Predictions of a model fitted to DFT (not simulated directly).

ML-DFT (r2SCAN) gives PdCd4 (space group Im-3m) a reflectance (650 nm) of 72.7 %.
ML-r²SCAN+rVV10 predicts that AgRh4Se8 (space group F-43m) has a reflectance (650 nm) of 39.8 %.
ML-r²SCAN+rVV10 predicts that Ag3ZrI2Cl6 (space group C2/m) has a reflectance (650 nm) of 10.0 %.
ML-DFT (r2SCAN) predicts that Zr6NbTe2 (space group P-62m) has a reflectance (650 nm) of 58.8 %.
ML-DFT (r2SCAN) gives Lu4GeAs3 (space group Pm-3m) a reflectance (650 nm) of 33.6 %.
ML-DFT (r2SCAN) predicts that BaCaPt2Mn2 (space group P-3m1) has a reflectance (650 nm) of 49.5 %.
ML-DFT (r2SCAN) predicts that PdAl2Sb (space group P4mm) has a reflectance (650 nm) of 59.7 %.
ML-DFT (r2SCAN) gives Nb15Ni8Ge3Pt4 (space group P42/mmc) a reflectance (650 nm) of 61.3 %.
ML-DFT (r2SCAN) predicts that Sr2MgGa3Cu4 (space group P-4m2) has a reflectance (650 nm) of 72.5 %.
ML-DFT (r2SCAN) gives MoSi2Pt6 (space group C2/m) a reflectance (650 nm) of 61.1 %.
ML-DFT (r2SCAN) gives Ti3MoGa2 (space group P4/mmm) a reflectance (650 nm) of 56.8 %.
ML-DFT (r2SCAN) gives TiHf8W3 (space group P3m1) a reflectance (650 nm) of 54.2 %.
ML-DFT (r2SCAN) predicts that Sc2Fe3Si2Pt2 (space group P2_1/c) has a reflectance (650 nm) of 53.7 %.
ML-DFT (r2SCAN) predicts that MgHfRhAu (space group F-43m) has a reflectance (650 nm) of 46.8 %.
ML-DFT (r2SCAN) predicts that V6CdBi (space group P2_1/c) has a reflectance (650 nm) of 54.3 %.
ML-DFT (r2SCAN) predicts that NiPd5As (space group P4/mmm) has a reflectance (650 nm) of 61.4 %.
ML-DFT (r2SCAN) gives Zr8P3Se2S2 (space group C2/m) a reflectance (650 nm) of 58.5 %.
ML-r²SCAN+rVV10 predicts that MgIn4Bi3S3 (space group P1) has a reflectance (650 nm) of 39.5 %.
ML-DFT (r2SCAN) gives Ti3CoTe3S3 (space group P4/m) a reflectance (650 nm) of 40.8 %.
ML-DFT (r2SCAN) gives Ti4IrIn (space group C2/m) a reflectance (650 nm) of 57.5 %.
ML-DFT (r2SCAN) predicts that Sr4MnIr3Rh8 (space group P4/mmm) has a reflectance (650 nm) of 64.8 %.
ML-DFT (r2SCAN) predicts that Ni2Pt5Ta (space group Fmm2) has a reflectance (650 nm) of 62.3 %.
ML-DFT (r2SCAN) gives Nb2GeC (space group P6_3/mmc) a reflectance (650 nm) of 53.8 %.
ML-DFT (r2SCAN) predicts that La2B3 (space group Fdd2) has a reflectance (650 nm) of 52.8 %.
ML-DFT (r2SCAN) predicts that Au7Al3 (space group P6_3mc) has a reflectance (650 nm) of 69.1 %.
ML-DFT (r2SCAN) gives Ti4NiP (space group Pc) a reflectance (650 nm) of 55.7 %.
ML-DFT (r2SCAN) predicts that Zr12Si3Bi2MoO6 (space group R32) has a reflectance (650 nm) of 50.6 %.
ML-DFT (r2SCAN) gives Zr2Pt2In (space group P4/mbm) a reflectance (650 nm) of 54.9 %.
ML-DFT (r2SCAN) predicts that Si4Mn5Zn (space group P4/mmm) has a reflectance (650 nm) of 51.0 %.
ML-DFT (r2SCAN) predicts that Pd3Ni2Al (space group Cmmm) has a reflectance (650 nm) of 64.9 %.
ML-r²SCAN+rVV10 gives NiAu3Bi8 (space group R-3) a reflectance (650 nm) of 70.3 %.
ML-DFT (r2SCAN) predicts that Sr4ZnCuPd2N2 (space group P4/mmm) has a reflectance (650 nm) of 39.7 %.